{"compound": "CuAu(101) on YAlO₃(001)", "method": "ML-r²SCAN+rVV10 with HSE06 band edges", "n-type Schottky barrier [eV]": 3.84}
{"compound": "Ca3Sb2", "space_group": "R3m", "method": "ML-HSE", "estimated band gap [eV]": 1.60}